Properties predicted by machine learning for real and hypothetical materials (not simulated directly).

GaY3B (Pm-3m)
functional: ML-DFT (r2SCAN)
remark: without LO-TO splitting
highest optical phonon frequency at Γ: 377 cm-1

LiZn2ScS4 (R3m)
functional: ML-r²SCANh
remark: without LO-TO splitting
highest optical phonon frequency at Γ: 420 cm-1

SiSeO(001) surface (C2)
functional: ML-DFT (r2SCAN)
γ_surf: 0.26 J m-2

Ar(110) [Fm-3m]/Mo(110) [Im-3m]
functional: ML-r²SCAN+rVV10
remark: this method failed a lab check
work of separation (WoS): 0.27 J m-2

C11H15N5O6 (P21), at 300 K
functional: ML-DFT (r2SCAN)
isotopically pure κph: 1.25 W/mK

Mn3YO5 (P6_3/mmc)
functional: ML-DFT (r2SCAN)
bulk modulus B: 150 GPa

monolayer BiOCl on NbN(100)
functional: ML-r²SCAN+rVV10
rigid work of separation: 0.79 J m-2

ordered Hf0.5Zr1.5Sb (C2/m)
functional: ML-hybrid DFT (HSE06)
predicted Eg: 0.00 eV

Ca3LiP2H (Pnma)
functional: ML-DFT (r2SCAN)
effective mass of electrons: 1.22 m_e

In0.625Al0.25Ga0.125As/In0.5625Al0.4375As on GaSb(001)
functional: ML-HSE06 + SOC
remark: this method failed a lab check
conduction band lineup (In0.5625Al0.4375As measured from In0.625Al0.25Ga0.125As): 0.24 eV

Ga2Ca2Si7Ge2 (C2/m)
functional: ML-DFT (r2SCAN)
heat of formation: -0.24 eV/atom

Y4PdZn3 (Pmmm)
functional: ML-DFT (r2SCAN)
Drude plasma frequency: 3.89 eV

CaAs2O6 (P-31m), (11-21) surface
functional: ML-DFT (r2SCAN)
γ_surf: 0.95 J m-2

Im-3m Nb(110) on Fm-3m Mg2Si(111)
functional: ML-r²SCAN+rVV10
remark: this method failed a lab check
work of separation (WoS): 1.99 J m-2

Sn4CuVMgLi6(001) surface (P4/nmm)
functional: ML-RPBE
Ead of O using RPBE: -0.64 eV

monolayer Bi2Te3 on Zn(10-10)
functional: ML-r²SCAN+rVV10 with HSE06 band edges
remark: this method failed a lab check
n-type barrier height: -0.64 eV

NiTl7Zr4Te13 (P-6m2)
functional: ML-DFT (r2SCAN)
G: 14.5 GPa

ML antimonene in contact with NbN(100)
functional: ML-r²SCAN+rVV10
rigid work of separation: 1.39 J m-2

Mg5Al3Sn4SbPd(01-1) surface (P-1)
functional: ML-DFT (r2SCAN)
E_ads(O) from r2SCAN: -1.57 eV

RuCa3FrO6 (R-3c)
functional: ML-r²SCAN and HSE06
static relative permittivity: 15.1

VP4O12 (C2/c)
functional: ML-r²SCAN+U
remark: without LO-TO splitting
highest optical phonon frequency at Γ: 1345 cm-1

Co3Ba on amorphous ZrO2 with 2 O/nm² between them
functional: ML-DFT (r2SCAN)
remark: a learned potential made the glass; this method failed a lab check
effective workfunction Φ_eff: 3.57 eV

amorphous SiO2/HfO2 gate stack with 75% Eu–25% Pm oxide dipole layer
functional: ML-DFT (r2SCAN)
remark: a learned potential made the glass; this method failed a lab check; the HfO2 is largely crystalline
threshold voltage shift: -0.440 V

W2La2O9 (P-1), titanium-for-tungsten substitution
functional: ML-hybrid DFT (HSE06)
remark: further charges may be stable
acceptor level (-1/0) above Ev: 1.25 eV

AlLiGe5(11-1) surface (C2), from the bulk band edges
functional: ML-hybrid DFT (HSE06)
ionisation energy: 4.48 eV

Sr3Ta on amorphous Al2O3 with 7 O/nm² between them
functional: ML-DFT (r2SCAN)
remark: a learned potential made the glass; this method failed a lab check
effective workfunction Φ_eff: 3.14 eV

Rh3In3Zn6Mg2Sr3 (Immm)
functional: ML-r²SCAN+rVV10
Drude plasma frequency: 3.67 eV

Se6H16I4N2O4Pd (P-1)
functional: ML-hybrid DFT (HSE06)
predicted Eg: 1.51 eV

junction between PbZr0.25Ti0.75O3 and K0.5Na0.5Ta0.25Nb0.75O3 grown on Ba0.5Pb0.5TiO3(001)
functional: an ML model of a dielectric-dependent hybrid + SOC
remark: this method failed a lab check
conduction band lineup (K0.5Na0.5Ta0.25Nb0.75O3 measured from PbZr0.25Ti0.75O3): -0.25 eV

silicon diselenide (P2_1/c), iodine-for-selenium substitution
functional: ML-hybrid DFT (HSE06)
remark: further charges may be stable
acceptor level (-1/0) above Ev: 2.22 eV

Co65Al10B25 metallic glass
functional: ML-DFT (r2SCAN)
remark: a learned potential made the glass
E_form: -0.06 eV/atom

CrZn2Sc5Ge3 (I-4)
functional: ML-DFT (r2SCAN)
predicted Eg: 0.00 eV